Every entry in this file is a machine-learned estimate of what the listed functional would return, not a calculated or measured result. Some random noise has been added.

With exchange and correlation described by ML-estimated hybrid DFT (HSE06), the total vacancy-dopant binding energy for the vacancy-dopant cluster CInV in Si-I (remark: all defects neutral) is 2.2 eV.
The ML-estimated hybrid DFT (HSE06) prediction for the trapping energy (energy released when the neutral cluster binds one more neutral interstitial) of the defect in α-Ge made by adding the O_i defect to a monovacancy with four Sb substituted in its first shell is 0.9 eV.
If ML-estimated hybrid DFT (HSE06) is used for one niobium atom in an interstitial position bound to a vacancy decorated with two Be on adjacent substitutional sites in Ge, the resulting trap binding energy (last interstitial only, all species neutral, positive if trapped) is 2.90 eV.
Within the ML-estimated hybrid DFT (HSE06) approximation, the total neutral-cluster binding energy for a vacancy with four Zn on neighbouring lattice sites in Ge takes the value 3.48 eV.
Property: complex binding energy (energy released on pairing) for neutral pair from neutral constituents; system: the F(Si)–Au(i) pair in diamond cubic silicon (Fd-3m); ML-estimated hybrid DFT (HSE06) value: about 3.64 eV.
Property: complex binding energy (energy released on pairing) for neutral defects; system: a titanium–manganese defect pair (Ti_Si–Mn_Si) in diamond cubic silicon; ML-estimated hybrid DFT (HSE06) value: 1.4 eV.
Using ML-estimated hybrid DFT (HSE06), we find that the E_b (neutral defects, isolated defects minus complex) for the (Pt_Ge + Cu_i) complex in zinc-blende SiGe (alloy in an ordered configuration) is 1.47 eV.
Based on ML-estimated hybrid DFT (HSE06), the Eb for neutral defects (positive = bound) for an aluminum dopant on a silicon site adjacent to a boron dopant on a silicon site in zincblende SiGe (ordered alloy phase) is estimated at 0.0 eV.
Evaluating the binding energy (positive if they attract) (between neutral defects) for the Nb-Co pair (Nb_Si–Coᵢ) in zinc-blende SiGe (F4̄3m, alloy in an ordered configuration) with ML-estimated hybrid DFT (HSE06) gives 1.88 eV.
Based on ML-estimated hybrid DFT (HSE06), the binding energy of the complex (neutral defects, > 0 is attractive) for an Ag interstitial defect complexed with an O interstitial defect in α-germanium is estimated at 0.9 eV.
Q: What is the ML-estimated hybrid DFT (HSE06) total binding energy (neutral cluster relative to all its separate neutral parts, positive if bound) for a complex of one vacancy and two As and one Sn on adjoining lattice sites in diamond-cubic germanium (Fd-3m)? A: about 3.89 eV.
